- hexagonal RhNi$_{4}$Sc$_{5}$ (P-62m): ML-r²SCAN product of resistivity and electron mean free path along the most favourable axis 9 ×10⁻¹⁶ Ω m²